Crystal; Space group; Method; Effective mass of electrons [mₑ]
monoclinic Cs2ThGe3TeS10; P2_1/c, no. 14; ML-r2SCAN; 3.5
triclinic C12H16O2; P-1, no. 2; ML-r2SCAN+rVV10; 4.5
Sr2Zn2Sb2O; P63/mmc; ML-r2SCAN+rVV10; 0.29
tetragonal Zn3Be3Se4S2; I-42d, no. 122; ML-r2SCAN; 0.38
LiZn2Au3O8; C2/m; ML-r2SCAN+U; 1.57
orthorhombic NaZnCl3; Cmc2_1, no. 36; ML-r2SCAN+rVV10; 0.46
monoclinic Rb2Pt(CO3)2; C2/m, no. 12; ML-r2SCAN; 1.05
NaAsTeO6; P-31c; ML-r2SCAN; 0.51
rhombohedral Ta3Nb(PO4)6; R3, no. 146; ML-r2SCAN+U; 6.4
orthorhombic calcium titanium oxide; Pbcm, no. 57; ML-r2SCAN; 0.88
monoclinic K3In2P3; P2_1/m, no. 11; ML-r2SCAN+rVV10; 0.220
triclinic C10H8FAsO2S; P-1, no. 2; ML-r2SCAN+rVV10; 5.3